Values estimated by a neural network for real and hypothetical materials (not simulated directly).

[ML-r2SCAN with hybrid band edges] amorphous Hf0.6Mg0.4O1.6 on Ge7Sn (remark: a learned potential made the glass; this method failed a lab check): electron barrier = 3.28 eV
[ML-r2SCAN with hybrid band edges] a-Mg2Y2O5/single-layer MoS2 (remark: a learned potential made the glass; this method failed a lab check): electron barrier = 3.30 eV